Formula	Symmetry	System	Functional	Remark	Result
Fdd2 Ba₃P₄(010)/Fm3̄m Rb₂O(110) interface, lattice match 4	-	-	ML-r2SCAN+rVV10 with HSE06 band edges	-	barrier height for holes going from Ba₃P₄ to Rb₂O 1.06 eV
Al₀.₅Ga₀.₅As₀.₂₅Sb₀.₇₅/In₀.₅Al₀.₂₅Ga₀.₂₅As, (110) orientation, at the in-plane lattice constant of InP	-	-	ML-HSE06+SOC	this method failed a lab check	barrier height for holes going from Al₀.₅Ga₀.₅As₀.₂₅Sb₀.₇₅ to In₀.₅Al₀.₂₅Ga₀.₂₅As 0.63 eV
Y₂Si₂O₇(110) (thortveitite type) with an Ag(111) overlayer	-	-	ML-r2SCAN+rVV10 with HSE06 band edges	-	n-type Schottky barrier 2.71 eV
MgCd3Sn4P8	P1	-	ML-HSEsol	-	static k value 11.5
amorphous SiO₂–HfO₂ dielectric stack incorporating a layer of Na–Ga–O with cation fractions of 75% Na and 25% Ga	-	-	ML-DFT-r2SCAN	a learned potential made the glass; this method failed a lab check; the HfO2 is largely crystalline	threshold voltage shift -1.212 V
InSi₃P₂	P1, #1	-	ML-DFT-r2SCAN	-	optical dielectric constant 12.1
Na2BeSi2O6	Fdd2	neutral O vacancy, O-rich	ML-r2SCAN+U	-	energy of formation 6.00 eV
LuS₂(011) surface	Pnma, #62	-	ML-DFT-r2SCAN	-	E_vac − E_VBM 5.52 eV
Y₃ZrSb₅(0001) surface	P6₃/mcm, #193	-	ML-r2SCAN+rVV10	-	γ_surf 0.96 J m-2
CsNa₂Tl₃Hg₃F₁₈	P3m1, #156	-	ML-DFT-r2SCAN	-	hole effective mass 7.0 mₑ
Fr₂TiF₅	Pmmm, #47	at 300 K	ML-r2SCAN+U	-	lattice thermal conductivity κl in the absence of isotopic disorder 0.94 W/m·K
DyAl2C2	P-3m1	-	ML-DFT-r2SCAN	-	direction-averaged coefficient of linear thermal expansion (CLTE) at room temperature 7.2 ppm/K
CuCd₂BS₄	I4̄2m, #121	-	ML-DFT-r2SCAN	-	optical dielectric constant 6.61
Ca₃B₄Pd₂Rh₄Au₃	Amm2, #38	-	ML-DFT-r2SCAN	-	estimated band gap 0.00 eV
BaCoP2O7	P-1	-	ML-r2SCAN+U+rVV10	-	ΔHf -2.65 eV per atom
Sc2ZrO5	Cmcm	-	ML-DFT-r2SCAN	-	bulk modulus B0 169 GPa